Q: What does ML-DFT (r2SCAN) give for Ag3ZnGa in C2/m?
A: The Drude plasma frequency is 6.66 eV.